{"compound": "Cs2Rb5TaTe6", "space_group": "Pbcm", "method": "ML-r2SCAN+rVV10 and PBEsol+U", "optical dielectric constant": 4.69}
{"compound": "cubic BaNbO₃(110)/cubic Tl₂PtCl₆(110) contact", "method": "ML-r2SCAN+rVV10 with HSE06 band edges", "remark": "this method failed a lab check", "φBn [eV]": 0.17}
{"compound": "BaLa3Y12Ti4Al8", "space_group": "P4/nmm", "method": "ML-r2SCAN, quasi-harmonic to first order", "average linear CTE at 300 K (r2SCAN) [×10⁻⁶ K⁻¹]": 10.5}
{"compound": "PbZr0.25Ti0.75O3/AgTaO3 on CaTiO3(001)", "method": "an ML model of a dielectric-dependent hybrid + SOC", "remark": "this method failed a lab check", "conduction band lineup (AgTaO₃ measured from PbZr₀.₂₅Ti₀.₇₅O₃) [eV]": 0.34}
{"compound": "Ba₂Ni₂GeP", "space_group": "No. 12", "system": "(001) surface plane", "method": "ML-DFT (PBEsol)", "WF [eV]": 1.80}
{"compound": "AgTiNbO5", "space_group": "I41/a", "system": "Ag on Nb's site", "method": "ML-r2SCAN with HSE06 band edges", "remark": "further charges may be stable", "(-/0) thermodynamic transition level above the valence band edge [eV]": 0.94}
{"compound": "BaLa₃MgRuSO₈", "space_group": "No. 7", "method": "ML-DD-r2SCANH with spin-orbit coupling", "predicted band-gap energy [eV]": 2.65}
{"compound": "TaOsTe₄ bilayer", "method": "ML-r2SCAN+rVV10", "remark": "this method failed a lab check", "reversible work of separation per unit interface area [J/m²]": 0.364}
{"compound": "MgIn2S4", "space_group": "I-42m", "system": "In on Mg's site", "method": "ML-HSE06 hybrid DFT", "remark": "further charges may be stable", "(0/+) thermodynamic transition level above the valence band edge [eV]": 2.71}
{"compound": "Zr₂Ti₂AlZn", "space_group": "No. 164", "method": "ML-r2SCAN meta-GGA", "heat of formation [eV/atom]": -0.25}
{"compound": "Ca₂MnRuO₆", "space_group": "No. 87", "system": "(121) surface plane", "method": "ML-r2SCAN meta-GGA", "surface formation energy [J/m²]": 1.30}
{"compound": "TiVAs", "space_group": "I4/mmm", "method": "ML-r2SCAN meta-GGA", "unscreened plasma frequency [eV]": 3.21}
{"compound": "CaMo₂S₂Cu₆F₆", "space_group": "No. 2", "method": "ML-r2SCAN+rVV10", "remark": "without LO-TO splitting", "highest Γ-point phonon frequency [1/cm]": 501}
{"compound": "Cs₂MgBr₄", "space_group": "No. 65", "system": "aluminum substituting for magnesium (AlMg)", "method": "ML-HSE06 hybrid DFT", "remark": "further charges may be stable", "(0/+) thermodynamic transition level above the valence band edge [eV]": 3.99}
{"compound": "Ca2Au3Zn", "space_group": "Pmm2", "method": "ML-r2SCAN meta-GGA", "average linear thermal expansion coefficient at 300 K [×10⁻⁶ K⁻¹]": 17.1}
{"compound": "phosphorus in aluminum at 850 K", "method": "ML-r2SCAN meta-GGA", "free energy of grain boundary segregation [eV]": -0.56}